Machine-learning estimates for possibly hypothetical materials (not simulated directly).

Within ML-GW (G0W0@HSE06), Ca₅P₄ [#64] is found to have a predicted E_gap of 1.79 eV.
Ga2IrO6 [P42/mnm] was studied in ML-DFT-HSE06, where its predicted E_gap equals 0.96 eV.
Within ML-DFT-HSE06, Al₂Sn₂O₇ [#60] is found to have a predicted E_gap of 4.08 eV.
Al₂AuAgTe₄ [#121] was studied in ML-DFT-HSE06, where its predicted E_gap equals 1.18 eV.
Zn₃PrAs₃ [#194] was studied in ML-DFT-HSE06 (remark: 4f levels left out), where its predicted E_gap equals 0.52 eV.
Cd₂Zn₃Si₁₅C₁₀N₁₀ [#115] was studied in ML-DFT-HSE06, where its predicted E_gap equals 2.03 eV.
NbMgLiO₄ [#91] was studied in ML-DFT-HSE06, where its predicted E_gap equals 5.66 eV.
Within ML-G0W0 with spin-orbit coupling, ZnHgSeS [#24] is found to have a predicted E_gap of 1.22 eV.
Within ML-HSE06 with spin-orbit coupling, MgB4As4S [P43212] is found to have a predicted E_gap of 1.92 eV.
Within ML-DFT-HSE06, Ta4Tl3In2S12 [C2/m] is found to have a predicted E_gap of 0.00 eV.
Within ML-DFT-HSE06, Al₄GaCo₄Y₆BO₂₄ [#120] is found to have a predicted E_gap of 3.86 eV.
ThBa₂Ag₂S₅ [#12] was studied in ML-DFT-HSE06, where its predicted E_gap equals 2.13 eV.
Within ML-DFT-HSE06, CsNaLaCl5 [C2/c] is found to have a predicted E_gap of 6.36 eV.
Sr5In2Se6 [R-3m] was studied in ML-DFT-HSE06, where its predicted E_gap equals 1.38 eV.
V₂NaK₃O₇ [#12] was studied in ML-DFT-HSE06, where its predicted E_gap equals 5.14 eV.
PaNiNSe₂ [#129] was studied in ML-DFT-HSE06, where its predicted E_gap equals 0.04 eV.